Values estimated by a neural network for materials that may not exist.

With ML-r2SCAN+rVV10, we obtain for amorphous aluminum scandium oxynitride (Sc/(Al+Sc) = 0.43, N/(N+O) = 0.27) (remark: a learned potential made the glass) an E<sub>form</sub> of -2.90 eV/atom.